Surrogate-model predictions

Calculations on Al replacing a Hf atom paired with substitutional In on the Zr sublattice in HfZrO4 (Pc) (an ordered alloy) with surrogate HSE06 (remark: shallow levels aren't counted) yield a 0/-2 ionization level above the VBM of 1.44 eV.
With ML-HSE06, we obtain for P at a site normally held by O and one Sr atom in place of a host Zr atom on neighbouring sites in monoclinic ZrO2 (P21/c) (remark: shallow levels aren't counted) a thermodynamic charge transition level (-1/-3) from the valence band of 3.18 eV.
With ML-predicted HSE06, we obtain for Na occupying one In site as a nearest neighbour of Si on the In sublattice in bixbyite In2O3 (remark: shallow levels aren't counted) a +1/0 level, VBM-referenced of 0.77 eV.
With ML-HSE06, we obtain for the Ti_Hf-Be_i pair in HfSiO4 (I41/amd) (remark: shallow levels aren't counted) a (0/-1) level measured from the valence band maximum of 5.84 eV.
Calculations on one Ni atom in place of a host Hf atom directly beside substitutional Mg on the Hf site in monoclinic HfO2 with ML-estimated HSE06 (remark: shallow levels aren't counted) yield a transition level above valence band (-4/-5) of 5.55 eV.
With ML-HSE06, we obtain for P substituting for As and a single P atom replacing B on neighbouring sites in zinc-blende BAs (remark: shallow levels aren't counted) an energy of the +2/+1 transition above the valence band top of 0.72 eV.
Calculations on As occupying one In site adjacent to Cd occupying one In site in zinc-blende InP (F-43m) with surrogate HSE06 (remark: shallow levels aren't counted) yield a (0/-1) level measured from the valence band maximum of 1.18 eV.
With ML-predicted HSE06, we obtain for Ag on Al's site next to Ta on Al's site in wurtzite AlN (remark: shallow levels aren't counted) a transition level above valence band (+1/0) of 1.31 eV.
With ML-predicted HSE06, we obtain for the nearest-neighbour pair of Lu occupying one La site and Mn occupying one Al site in rhombohedral LaAlO3 (remark: shallow levels aren't counted) a -1/-2 charge-state transition energy above the VBM of 4.8 eV.
Calculations on the O_N-Ga_i complex in wurtzite GaN with surrogate HSE06 (remark: shallow levels aren't counted) yield a transition level for +1/0 relative to the VBM of 2.78 eV.
Calculations on O on the As sublattice and Li occupying one Ga site side by side in zinc-blende GaAs with estimated HSE06 (remark: shallow levels aren't counted) yield a (0/-1) level measured from the valence band maximum of 0.06 eV.
With surrogate HSE06 hybrid DFT, we obtain for a defect pair of a vanadium interstitial and a Ge vacancy in germanium (Ge) (remark: shallow levels aren't counted) a (2-/-) defect level above the top of the valence band of 0.66 eV.
Calculations on a complex of an empty O lattice site and the Ti-on-Sn substitution at nearest-neighbour separation in alpha-SnO with surrogate HSE06 (remark: shallow levels aren't counted) yield a transition level for +2/0 relative to the VBM of 0.33 eV.
Calculations on a nearest-neighbor pair of Au on the Si site and Au substituting for Si in c-Si with estimated HSE06 (remark: shallow levels aren't counted) yield a 0/-1 thermodynamic level (from VBM) of 0.67 eV.
Calculations on the first-neighbour pair formed by the Li interstitial and Ti at a site normally held by Sc in cubic Sc2O3 (Ia-3) with estimated HSE06 (remark: shallow levels aren't counted) yield a position of the +1/0 level above the VBM of 4.53 eV.
With ML-estimated HSE06, we obtain for In on C's site next to interstitial F in 4H-SiC (P63mc) (remark: shallow levels aren't counted) a 0/-1 level, VBM-referenced of 1.65 eV.
Calculations on the Fe-on-W substitution and the K interstitial on neighbouring sites in 2H-WSe2 with ML-estimated HSE06 (remark: shallow levels aren't counted) yield a +1/-1 charge-state transition energy above the VBM of 0.68 eV.
With estimated HSE06, we obtain for the V_La defect with a single Ag atom replacing La as its nearest neighbour in hexagonal La2O3 (P-3m1) (remark: shallow levels aren't counted) a -3/-5 level relative to the VBM of 1.98 eV.
With ML-predicted HSE06, we obtain for C on S's site next to La on W's site in tungstenite (WS2) (P63/mmc) (remark: shallow levels aren't counted) a ε(-1/-2) referenced to the valence band edge of 1.15 eV.
With ML-predicted HSE06, we obtain for Na at an interstitial site paired with the As_O substitutional defect at nearest-neighbour distance in α-quartz SiO2 (P3221) (remark: shallow levels aren't counted) a 0/-2 thermodynamic level (from VBM) of 7.23 eV.
Calculations on the Sb_C-Sr_C complex in C (Fd-3m) with ML-HSE06 (remark: shallow levels aren't counted) yield a transition level above valence band (+1/0) of 2.9 eV.
With ML-predicted HSE06, we obtain for the Mg_Ti-Sc_Sr pair in tetragonal SrTiO3 (remark: shallow levels aren't counted) a location of ε(+1/-1) above the valence band edge of 0.76 eV.
Calculations on a nearest-neighbor pair of zinc replacing an aluminum atom and a Re_Al substitution in α-Al2O3 with ML-predicted HSE06 (remark: shallow levels aren't counted) yield a E(-2/-3) − E_VBM of 7.82 eV.
With ML-HSE06, we obtain for Li on the Si sublattice and a single Sn atom replacing Si side by side in β-Si3N4 (P63/m) (remark: shallow levels aren't counted) a thermodynamic charge transition level (-2/-3) from the valence band of 2.6 eV.
With ML-predicted HSE, we obtain for a defect pair of a vanadium interstitial defect and a native Zn interstitial in zinc-blende ZnTe (remark: shallow levels aren't counted) a charge-state transition level (+/3+) referenced to the VBM of 0.84 eV.
Calculations on the nearest-neighbour pair of a single S atom replacing O and Ca on the Zn sublattice in wurtzite ZnO (P63mc) with ML-estimated HSE06 (remark: shallow levels aren't counted) yield a +2/0 charge-state transition energy above the VBM of 0.27 eV.
Calculations on substitutional zirconium on the beryllium sublattice paired with a missing oxygen atom in wurtzite BeO with ML-estimated HSE06 (remark: shallow levels aren't counted) yield a +1/0 level relative to the VBM of 6.01 eV.
With surrogate HSE06, we obtain for Li on Ge's site next to a vacancy of O in quartz-type GeO2 (remark: shallow levels aren't counted) a +2/+1 ionization level above the VBM of 0.46 eV.
Calculations on P on the Zn site beside In on the Zn site in crystalline InGaZnO4, with Ga and Zn ordered in rows with ML-HSE06 (remark: shallow levels aren't counted) yield a +4/+2 ionization level above the VBM of 1.87 eV.
With ML-estimated HSE06, we obtain for the 1NN complex of the O-on-Si substitution with the As-on-Ge substitution in zinc-blende SiGe (an ordered alloy) (remark: shallow levels aren't counted) a transition level above valence band (0/-1) of 0.7 eV.
Calculations on a complex of a Li_Zn substitution and O replacing a S atom in zinc-blende ZnS (F-43m) with ML-HSE06 (remark: shallow levels aren't counted) yield a 0/-1 level, VBM-referenced of 0.63 eV.